Output of a DFT surrogate for materials that may not exist (not simulated directly)

Calculations on AlBa2S5Sb (space group Pnma) with ML-r2SCAN+rVV10 yield an effective mass of a hole (m*_h) of 2.96 m_0.
Calculations on the (1 0 0) surface plane of In3OY (space group P-1) with ML-RPBE yield a RPBE adsorption energy of N of 0.43 eV.